At the ML-r2SCAN+rVV10 with HSE06 band edges level, antifluorite K2S (111)/tetragonal ZrO2 (001) shows a VBO (K2S relative to ZrO2) of 4.07 eV.

At the ML-r2SCAN level, the HfScSiNi12(011) surface (Pmma, orthorhombic) shows a WF of 4.44 eV.

According to ML-r2SCAN+rVV10, fluorite-type NiSi2 (111) deposited on tetragonal FeGa3 (001) (remark: this method failed a lab check) has a work of separation per unit area of 2.25 J m⁻².

At the ML-r2SCAN+rVV10 level, Co2Ag2Ru3SeO14 (Cmcm) shows an estimated band gap of 0.00 eV.

According to ML-HSE06, LiMo2AsS3 (Pm, monoclinic) has an ε_inf of 11.5.

At the ML-r2SCAN level, the ZnPt6Sb(111) surface (Fm-3m, cubic) shows a surface energy per unit area of 1.34 J m⁻².

At the ML-HSE06+SOC level, the Hg0.5Cd0.3125Mg0.1875Se/GaSb heterojunction, strained to GaAs0.1875Sb0.8125 (001) (remark: this method failed a lab check) shows a VBO (Hg0.5Cd0.3125Mg0.1875Se relative to GaSb) of -1.17 eV.

According to ML-r2SCAN+D3, non-crystalline As–Sb–Se (14 at.% As, 23 at.% Sb and 63 at.% Se) (remark: a learned potential made the glass) has a form. energy of -0.10 eV per atom.